| formula | space group | system | functional | frequency at 50% cumulative lattice thermal conductivity [cm⁻¹] |
|---|---|---|---|---|
| Cr$_{2}$SiPdPt$_{2}$S$_{6}$ | P$\bar{1}$ | at 300 K | ML-r2SCAN | 41 |
| Cs$_{2}$K$_{7}$BiAs$_{2}$ | P$\bar{1}$ | at 300 K | ML-r2SCAN+rVV10 | 20 |